ML-r2SCAN+rVV10 gives amorphous Si23C42H35 at 2.085 g/cm³ (remark: a learned potential made the glass) a Young's modulus of 137 GPa.
ML-r2SCAN meta-GGA gives amorphous Si59Ca41 (remark: a learned potential made the glass; the modulus is about 15% above a fully relaxed glass's) a Young's modulus of 55 GPa.
ML-r2SCAN+rVV10 predicts that amorphous tantalum aluminum oxide (Al/(Ta+Al) = 0.12) (remark: a learned potential made the glass) has a Young's modulus of 92 GPa.
ML-r2SCAN+rVV10 predicts that amorphous Ge–Te–Se–S (15 at.% Ge, 8 at.% Te, 57 at.% Se and 20 at.% S) (remark: a learned potential made the glass) has a Young's modulus of 12.7 GPa.
ML-r2SCAN+rVV10 gives amorphous IGZO (Ga:In:Zn = 58:38:4) (remark: a learned potential made the glass) a Young's modulus of 113 GPa.
ML-r2SCAN+rVV10 predicts that amorphous Al22Te78 (remark: a learned potential made the glass) has a Young's modulus of 21.5 GPa.
ML-r2SCAN+rVV10 predicts that amorphous Nb28Ge38Te34 (remark: a learned potential made the glass) has a Young's modulus of 51.8 GPa.
ML-r2SCAN+rVV10 gives amorphous Ge–Sb–Te–S (10 at.% Ge, 45 at.% Sb, 30 at.% Te and 15 at.% S) (remark: a learned potential made the glass) a Young's modulus of 24.2 GPa.
ML-r2SCAN+rVV10 gives amorphous Si0.738B0.262:H (16 at.% H, 2.359 g/cc) (remark: a learned potential made the glass) a Young's modulus of 123 GPa.
ML-r2SCAN+rVV10 gives amorphous barium scandium aluminum oxide (Sc/(Ba+Sc+Al) = 0.29, Al/(Ba+Sc+Al) = 0.23) (remark: a learned potential made the glass) a Young's modulus of 63 GPa.
ML-r2SCAN+rVV10 predicts that amorphous Si–C–O (72 at.% Si, 22 at.% C and 6 at.% O, 2.358 g/cc) (remark: a learned potential made the glass) has a Young's modulus of 136 GPa.
ML-r2SCAN+rVV10 gives amorphous Sn–Ge–Te–Se (64 at.% Sn, 14 at.% Ge, 4 at.% Te and 18 at.% Se) (remark: a learned potential made the glass) a Young's modulus of 41.2 GPa.